I4/mmm SrO2(001) on Fm-3m LiCl(100) | ML-r2SCAN+rVV10 (remark: this method failed a lab check) | ideal work of separation 0.4 J/m²
bilayer of ZrNi$_2$Te$_2$ | ML-r2SCAN+rVV10 (remark: this method failed a lab check) | W$_{sep}$ 0.37 J/m²
YGa6 on Ga2AsP(001) | ML-DFT (r2SCAN) | specific interface energy γ$_i$ 0.2 J/m²
body-centered cubic Nb, dilute Sn solute | ML-DFT (r2SCAN) | solution energy relative to the elemental solute -0.8 eV
junction between β-Ga$_{1.5}$In$_{0.5}$O$_3$ and β-In$_{0.5}$Al$_{0.5}$GaO$_3$, coherently strained to ($\bar{2}$01)-oriented β-Al$_{1.5}$Ga$_{0.5}$O$_3$ | an ML model of a dielectric-dependent hybrid+SOC (remark: this method failed a lab check) | conduction-band edge of β-Al$_{0.5}$In$_{0.5}$GaO$_3$ above that of β-In$_{0.5}$Ga$_{1.5}$O$_3$ 0.3 eV
Zr2Ti2NbMoN7 [Pm] | ML-DFT (r2SCAN) | predicted bandgap energy 0.0 eV
cubic antiperovskite Na$_3$OCl (100)/tetragonal SnO (001) | ML-r2SCAN+rVV10 with HSE06 band edges | valence-band edge of Na$_3$OCl above that of SnO -1.8 eV
SrCuSbSeS$_2$ [#31] | ML-r2SCAN+rVV10 | predicted bandgap energy 1.1 eV
a-(In$_2$O$_3$)$_{0.6}$(La$_2$O$_3$)$_{0.4}$ | ML-r2SCAN+rVV10 (remark: a learned potential made the glass) | formation energy per atom (E$_{form}$) -2.6 eV/atom
a-Ge$_{27}$Te$_{37}$Se$_{36}$ (at.%) | ML-r2SCAN+rVV10 (remark: a learned potential made the glass) | formation energy per atom (E$_{form}$) -0.1 eV/atom
Cs$_2$LuAlS$_6$ [#14] | ML-hybrid DFT (HSE06) | optical dielectric constant 4.1
film of cubic MgAu (100) on ThS$_2$ (001) (Pbca) | ML-r2SCAN+rVV10 with HSE06 band edges (remark: this method failed a lab check) | n-type Schottky barrier height 0.0 eV
LuNb$_7$Bi$_{15}$Sb$_7$ [#123] | ML-r2SCAN+rVV10 | free-carrier plasma frequency 3.2 eV
tetragonal BaO$_2$ (001)/hexagonal MoSe$_2$ (0001) | ML-r2SCAN+rVV10 with HSE06 band edges | valence-band edge of BaO$_2$ above that of MoSe$_2$ -0.4 eV
omega-phase Ti, dilute Ir solute | ML-DFT (r2SCAN) | solution energy relative to the elemental solute -1.5 eV
ZnGaF$_5$ [#12] | ML-HSE06, on the structure from r2SCAN+U | optical dielectric constant 2.2
CaTiO$_3$ (100)–Al (111) interface | ML-r2SCAN+rVV10 (remark: this method failed a lab check) | ideal work of separation 1.2 J/m²
Sb$_2$SiSe$_4$ [#84] | ML-r2SCAN+rVV10 | predicted bandgap energy 1.3 eV
Wadsley–Roth Nb$_{12}$WO$_{33}$ | ML-r2SCAN+rVV10 | rigidity modulus 65 GPa
Bi$_2$Mg$_7$NiO$_{11}$ [#39], diffusion of interstitial oxygen, ion charge: -2, path: the easiest | ML-r2SCAN+U on a learned potential's paths | E$_{mig}$ 1.1 eV
junction between Al$_{0.875}$Ga$_{0.125}$As$_{0.5625}$P$_{0.4375}$ and AlAs$_{0.125}$P$_{0.4375}$Sb$_{0.4375}$, coherently strained to (110)-oriented Ge | ML-HSE06+SOC (remark: this method failed a lab check) | conduction-band edge of AlAs$_{0.125}$P$_{0.4375}$Sb$_{0.4375}$ above that of Al$_{0.875}$Ga$_{0.125}$As$_{0.5625}$P$_{0.4375}$ -0.2 eV
Sc$_4$RuAl [#216], (1 1 0) face | ML-DFT (r2SCAN) | surface energy per unit area 1.5 J/m²
Ta dissolved in Pd at 400 K | ML-DFT (r2SCAN) | free energy of solute segregation to grain boundaries -0.1 eV
C20H17N3O3 [P1], at 300 K | ML-DFT (r2SCAN) | phonon thermal conductivity of the isotopically pure crystal 1.5 W m⁻¹ K⁻¹